Rough figures, taken from calculations and perturbed at random.

Note on the H interstitial in zinc-blende carborundum: metastable charge-state transition level (0/-) referenced to the VBM with approximate hybrid DFT (HSE06) is about 1.2 eV.
For the electron Schottky barrier for Ni(001) on Sr-ended SrHfO3(010) (orthorhombic perovskite structure), the approximate r²SCAN+rVV10 with HSE06 band edges value is about 2.8 eV.
We consider the SrPd$_5$ (10$\bar{1}$0)/BaSrTi$_2$O$_6$ (110) [perovskite (100)] interface (remark: this method failed a lab check: a barrier's change between two metals on one substrate), for which the approximate r²SCAN+rVV10 with HSE06 band edges hole Schottky barrier is 3.30 eV.
Based on approximate hybrid DFT (HSE06), the charge-state transition level (+/-) referenced to the VBM for an Al substitutional on Ti in antiferrodistortive strontium titanium trioxide (remark: sensitive to the host's soft mode; the perfect host can distort, which the reference lacks) is estimated at about 0.76 eV.
For the E$_b$ for Fermi energy at mid-gap (isolated defects minus complex) for a vacancy–H defect pair (V$_{O}$–H$_{i}$) in ferroelectric orthorhombic hafnium(IV) oxide (remark: the atom fills the vacancy), the approximate hybrid DFT (HSE06) value is about 1.2 eV.
For a Cl–F defect pair (Cl$_{O}$–F$_{O}$) in sapphire (aluminum(III) oxide), approximate hybrid DFT (HSE06) gives the metastable charge-state transition level (0/-) under the CBM as about 0.36 eV.
For the E$_m$ (3D) of migration of the Ar interstitial in cubic scandium sesquioxide (Ia$\bar{3}$, no. 206, bixbyite, neutral charge state), approximate DFT (r2SCAN) yields 2.4 eV.
For the metastable charge-state transition level (-/2-) under the CBM of a Ba–Ca defect pair (Ba$_{Hf}$–Ca$_{Hf}$) in m-hafnium(IV) oxide (remark: the host may rearrange around Ba_Hf–Ca_Hf(-2)), approximate hybrid DFT (HSE06) yields 4.1 eV.
The approximate DFT (r2SCAN) value of the free energy of solute segregation to grain boundaries for germanium in hexagonal close-packed cobalt at 550 K is about -0.1 eV.
Checked the approximate PBE0 charge-state transition level (4-/6-) referenced to the VBM for a C–C defect pair (C$_{Al}$–C$_{Al}$) in α-aluminum(III) oxide (R$\bar{3}$c, no. 167) (remark: C_Al–C_Al(-4) may not be converged; C_Al–C_Al(-6) may not be converged) and got 7.4 eV.
With exchange and correlation described by approximate hybrid DFT (HSE06), the E$_b$ for Mg$_{Ga}$′ + Mn$_{Ga}^{×}$ ⇌ (Mg$_{Ga}$-Mn$_{Ga}$)′ (isolated defects minus complex) for a Mg–Mn defect pair (Mg$_{Ga}$–Mn$_{Ga}$) in gallium mononitride is 0.24 eV.
Turning to the 1L WSe$_2$/NiSi$_2$ (110) interface, the approximate r²SCAN+rVV10 unrelaxed W$_{sep}$ amounts to 0.33 J/m².
In the case of monolayer PtTeSe stacked on monolayer PdS$_2$ (remark: this method failed a lab check: barrier for holes), the E$_v$(bottom layer) - E$_v$(top layer) from approximate r²SCAN+rVV10 with HSE06 band edges is -0.97 eV.
In the case of Al-vacancy-assisted migration of Al-site Si in monoclinic aluminum(III) oxide (C2/m, no. 12, θ-phase, 2- charge state), the highest saddle-point energy for solute jumps from approximate hybrid DFT (HSE06) is about 3.3 eV.
